Machine-learning estimates for real and hypothetical materials (not first-principles results).

Cs2NaScCl6 (cesium sodium scandium chloride) [Fm-3m], Cl(i) defect, in the growth environment that most promotes this defect | ML-r²SCAN+rVV10 with HSE06 band edges (remark: further charges may be stable) | midgap formation energy 1.72 eV